Surrogate-model predictions

[surrogate HSE06] wurtzite GaN (P63mc), W_Ga-Mn_i pair: stabilization energy of the pair in W_Ga(+1) + Mn_i(0) → W_Ga–Mn_i(+1) = 0.88 eV
[surrogate HSE06] zinc-blende AlAs, mobile interstitial S in charge state 0: rate-limiting migration barrier = 1.19 eV
[ML-estimated r2SCAN] HfSiO4 (I41/amd), interstitial Ru with charge 0, zircon-type: migration energy = 0.67 eV
[surrogate HSE06] AlN (P63mc), Te on interstitial sites, q = +1, wurtzite: rate-limiting migration barrier = 1.55 eV